Machine-learning estimates for real and hypothetical materials (not first-principles results):

| crystal | method | remark | threshold shift [V] |
|---|---|---|---|
| amorphous SiO2/HfO2 stack with an oxide layer whose cations are 50% lanthanum and 50% niobium at a combined areal density of 10.9×10¹⁴ cm⁻² | ML-r2SCAN | a learned potential made the glass; this method failed a lab check; the HfO2 is largely crystalline | -0.37 |
| a-SiO2/a-HfO2 (P oxide layer, 3.6×10¹⁴ cations cm⁻²) | ML-r2SCAN | a learned potential made the glass; this method failed a lab check; the HfO2 is largely crystalline | -0.48 |
| a-SiO2/a-HfO2 interface with Ho–Sc oxide interlayer (cation ratio 50:50) | ML-r2SCAN | a learned potential made the glass; this method failed a lab check; the HfO2 is largely crystalline | -0.25 |
| a-SiO2/a-HfO2 interface with Zr–Ta oxide interlayer (cation ratio 75:25) | ML-r2SCAN | a learned potential made the glass; this method failed a lab check; the HfO2 is largely crystalline | -0.10 |
| a-SiO2/a-HfO2 interface with Li–Dy oxide interlayer (cation ratio 75:25) | ML-r2SCAN | a learned potential made the glass; this method failed a lab check; the HfO2 is largely crystalline | -0.76 |
| a-SiO2/a-HfO2 interface with Tl–Zr oxide interlayer (cation ratio 75:25) | ML-r2SCAN | a learned potential made the glass; this method failed a lab check; the HfO2 is largely crystalline | -0.98 |
| a-SiO2/a-HfO2 interface with Lu–Mg oxide interlayer (cation ratio 50:50) | ML-r2SCAN | a learned potential made the glass; this method failed a lab check; the HfO2 is largely crystalline | -0.29 |
| a-SiO2/a-HfO2 interface with V–Ce oxide interlayer (cation ratio 75:25) | ML-r2SCAN | a learned potential made the glass; this method failed a lab check; the HfO2 is largely crystalline | -0.36 |
| a-SiO2/a-HfO2 interface with Hg–Mo oxide interlayer (cation ratio 50:50) | ML-r2SCAN | a learned potential made the glass; this method failed a lab check; the HfO2 is largely crystalline | -0.66 |
| a-SiO2/a-HfO2 interface with Mo–Ga oxide interlayer (cation ratio 75:25) | ML-r2SCAN | a learned potential made the glass; this method failed a lab check; the HfO2 is largely crystalline | -0.11 |
| a-SiO2/a-HfO2 interface with Ti–La oxide interlayer (cation ratio 75:25) | ML-r2SCAN | a learned potential made the glass; this method failed a lab check; the HfO2 is largely crystalline | -0.22 |
| a-SiO2/a-HfO2 interface with Ca–Nd oxide interlayer (cation ratio 75:25) | ML-r2SCAN | a learned potential made the glass; this method failed a lab check; the HfO2 is largely crystalline | -0.81 |
| amorphous SiO2/HfO2 with an oxide layer of 50% Ga and 50% In, at 3.6×10¹⁴ cations/cm² | ML-r2SCAN | a learned potential made the glass; this method failed a lab check; the HfO2 is largely crystalline | -0.04 |
| a-SiO2/a-HfO2 interface with V–Ba oxide interlayer (cation ratio 75:25) | ML-r2SCAN | a learned potential made the glass; this method failed a lab check; the HfO2 is largely crystalline | -0.59 |
| a-SiO2/a-HfO2 interface with Gd–Sn oxide interlayer (cation ratio 75:25) | ML-r2SCAN | a learned potential made the glass; this method failed a lab check; the HfO2 is largely crystalline | -0.36 |
| a-SiO2/a-HfO2 interface with Sc–Ge oxide interlayer (cation ratio 75:25) | ML-r2SCAN | a learned potential made the glass; this method failed a lab check; the HfO2 is largely crystalline | -0.12 |
| a-SiO2/a-HfO2 interface with Dy–Ti oxide interlayer (cation ratio 75:25) | ML-r2SCAN | a learned potential made the glass; this method failed a lab check; the HfO2 is largely crystalline | -0.28 |
| a-SiO2/a-HfO2 interface with Mg–Be oxide interlayer (cation ratio 75:25) | ML-r2SCAN | a learned potential made the glass; this method failed a lab check; the HfO2 is largely crystalline | -0.26 |
| amorphous SiO2/HfO2 with an oxide layer of 75% Pa and 25% Ag | ML-r2SCAN | a learned potential made the glass; this method failed a lab check; the HfO2 is largely crystalline | -0.41 |
| a-SiO2/a-HfO2 interface with La–Tl oxide interlayer (cation ratio 50:50) | ML-r2SCAN | a learned potential made the glass; this method failed a lab check; the HfO2 is largely crystalline | -0.92 |
| amorphous SiO2/HfO2 with an oxide layer of 50% Hg and 50% Zr, at 3.6×10¹⁴ cations/cm² | ML-r2SCAN | a learned potential made the glass; this method failed a lab check; the HfO2 is largely crystalline | -0.56 |
| a-SiO2/a-HfO2 interface with Ac–B oxide interlayer (cation ratio 75:25) | ML-r2SCAN | a learned potential made the glass; this method failed a lab check; the HfO2 is largely crystalline | -0.54 |
| a-SiO2/a-HfO2 interface with Sn–B oxide interlayer (cation ratio 75:25) | ML-r2SCAN | a learned potential made the glass; this method failed a lab check; the HfO2 is largely crystalline | -0.04 |
| a-SiO2/a-HfO2 interface with Cs–Ta oxide interlayer (cation ratio 75:25) | ML-r2SCAN | a learned potential made the glass; this method failed a lab check; the HfO2 is largely crystalline | -1.68 |
| amorphous SiO2/HfO2 with an oxide layer of 50% Ag and 50% Rb | ML-r2SCAN | a learned potential made the glass; this method failed a lab check; the HfO2 is largely crystalline | -1.55 |
| a-SiO2/a-HfO2 interface with V–Sn oxide interlayer (cation ratio 75:25) | ML-r2SCAN | a learned potential made the glass; this method failed a lab check; the HfO2 is largely crystalline | -0.18 |
| a-SiO2/a-HfO2 interface with Mg–P oxide interlayer (cation ratio 75:25) | ML-r2SCAN | a learned potential made the glass; this method failed a lab check; the HfO2 is largely crystalline | -0.31 |
| a-SiO2/a-HfO2 interface with Sr–Be oxide interlayer (cation ratio 75:25) | ML-r2SCAN | a learned potential made the glass; this method failed a lab check; the HfO2 is largely crystalline | -0.96 |
| a-SiO2/a-HfO2 interface with Eu–In oxide interlayer (cation ratio 75:25) | ML-r2SCAN | a learned potential made the glass; this method failed a lab check; the HfO2 is largely crystalline | -0.36 |
| a-SiO2/a-HfO2 interface with Ga–La oxide interlayer (cation ratio 75:25) | ML-r2SCAN | a learned potential made the glass; this method failed a lab check; the HfO2 is largely crystalline | -0.15 |
| a-SiO2/a-HfO2 interface with La–Th oxide interlayer (cation ratio 50:50) | ML-r2SCAN | a learned potential made the glass; this method failed a lab check; the HfO2 is largely crystalline | -0.51 |
| amorphous SiO2/HfO2 with an oxide layer of 75% Pr and 25% Ta | ML-r2SCAN | a learned potential made the glass; this method failed a lab check; the HfO2 is largely crystalline | -0.45 |